Properties predicted by machine learning for materials that may not exist (not calculations).

Calculations on tetragonal Cu₂Cd₂O₅ (P4₂/m) with ML-HSE06 yield a predicted energy gap of 1.83 eV.
Calculations on P6/mmm TaB₂(0001) deposited on Fm3̄m CrN(100) with ML-r²SCAN+rVV10 with HSE06 band edges (remark: this method failed a lab check) yield an Ec − EF at the interface of 0.30 eV.
Calculations on TiIr₃ in contact with ZnSe(110) with ML-r2SCAN yield an interface energy of 1.12 J/m2.
With ML-r2SCAN, we obtain for Ta3B2S (P63/mmc) a Drude plasma frequency of 4.30 eV.
Calculations on the P6₃/mmc Hf₃Al₃C₅(0001)/F4̄3m InSb(110) interface, coincidence cell 2 with ML-r²SCAN+rVV10 (remark: this method failed a lab check) yield an ideal work of separation of 1.56 J/m2.
Calculations on Nb2Se on c-BN(001) with ML-r2SCAN yield an interface energy of 3.67 J/m2.
With ML-r²SCAN+U, we obtain for monoclinic Cu₂NiO₃ (P2/c) a hole effective mass of 1.97 mₑ.
With ML-r2SCAN, we obtain for the silver–osmium anti-site defect pair in orthorhombic AgOsO₃ (Pnma) (charge: 0) a total energy change on exchanging the positions of two nearby atoms of 3.22 eV.
With ML-r2SCAN, we obtain for Sr3VO5 (P4212) a bulk modulus B0 of 92 GPa.
Calculations on trigonal Ca₂CdS₃ (P3̄m1) with ML-G0W0 with spin-orbit coupling yield a predicted energy gap of 3.92 eV.
Calculations on rhombohedral Mg₂PdSi (R3m) with ML-r2SCAN yield a predicted energy gap of 0.00 eV.
With ML-r2SCAN, we obtain for a crystalline SrMo gate electrode on Al₂O₃ (remark: a learned potential made the glass) an unrelaxed work of adhesion of 2.74 J/m2.
Calculations on orthorhombic Y₃Zr₂AlSn₂ (Cmcm) with ML-r2SCAN yield a bulk modulus B0 of 76 GPa.
With an ML model of the study of adsorption in HSE06+D4 (starting from r²SCAN's structures), we obtain for the (013) surface of NiBe2 (Fddd) a HSE06-D4 Ead of H of -0.93 eV.
With ML-r2SCAN, we obtain for monoclinic Ba₆Pt₅ (C2/m) a bulk modulus B0 of 33.5 GPa.
With ML-r2SCAN, we obtain for W₅Si₃ in contact with 4H-SiC(0001̄) an interface energy of 2.24 J/m2.
Calculations on monolayer InSe on HfTe2 with ML-r²SCAN+rVV10 with HSE06 band edges (remark: this method failed a lab check) yield an Ec − EF at the interface of 0.81 eV.
Calculations on cubic TlCr₃Se₄ (Pm3̄m) with ML-r2SCAN yield a predicted energy gap of 0.00 eV.
Calculations on monoclinic ordered SnBr₀.₅Cl₁.₅ (P2₁) with ML-HSE06 yield a formation energy from the elements of -1.02 eV atom⁻¹.
With ML-r²SCAN+rVV10, we obtain for monoclinic NaCa₄TaSe₂S₄(131) (C2) a VBM depth below vacuum of 3.49 eV.
With ML-r2SCAN, we obtain for tetragonal MgInGaSe₄ (I4̄) an average LTC at 300 K excluding isotope scattering, from r2SCAN Boltzmann transport calculations of 5.5 W/m·K.
With ML-r²SCAN with HSE06 band edges, we obtain for Y on Ba's site in BaMoO4 (I41/a) (remark: further charges may be stable) a (+/0) charge transition level above the VBM of 4.50 eV.
Calculations on K3TlSe3 (P21/c) with ML-r²SCAN+rVV10 yield an average electron effective mass of 0.40 mₑ.
With ML-r2SCAN, we obtain for Y and Te on each other's sites in Y6CTe2 (P21/c) (charge: 0) a total energy change on exchanging the positions of two nearby atoms of 3.06 eV.
Calculations on β-AlₓIn₁₋ₓGaO₃ (x = 0.5)/β-(InₓGa₁₋ₓ)₂O₃ (x = 0.125) (substrate: β-Al₁.₅Ga₀.₅O₃(2̄01)) with an ML model of a dielectric-dependent hybrid + SOC (remark: this method failed a lab check) yield a conduction band offset (β-In₀.₂₅Ga₁.₇₅O₃ relative to β-Al₀.₅In₀.₅GaO₃) of -0.08 eV.
Calculations on a Nd₀.₆B₀.₄O₁.₅/GaN stack with ML-r²SCAN with hybrid band edges (remark: a learned potential made the glass; this method failed a lab check; 4f levels left out) yield a CBO (Nd₀.₆B₀.₄O₁.₅ relative to GaN) of 2.27 eV.
Calculations on amorphous 81SiO₂·19La₂O₃ with ML-r²SCAN with HSE06's shift (remark: a learned potential made the glass; this method failed a lab check) yield a predicted Tauc gap energy ET of 6.53 eV.
With ML-r²SCAN+rVV10, we obtain for Au(001) on LaGaO3(100) (orthorhombic perovskite structure) (remark: this method failed a lab check) an ideal work of separation of 0.94 J/m2.
Calculations on a neutral vacant gallium site in orthorhombic Sr₃Ga₄O₉ (Cmm2) (Ga-rich) with ML-r2SCAN yield an E_f of 8.24 eV.
With ML-r2SCAN, we obtain for Ac2Cu2O2TeSe (P4mm) (remark: without LO-TO splitting) a highest phonon wavenumber at q = 0 (without LO–TO splitting) of 410 cm-1.
With ML-r²SCAN+rVV10, we obtain for double-layer SnBi₂Se₄ (remark: this method failed a lab check) a W_sep of 0.297 J/m2.
Calculations on tetragonal Zr₂TcMg (P4/mmm) with ML-r2SCAN yield a predicted energy gap of 0.00 eV.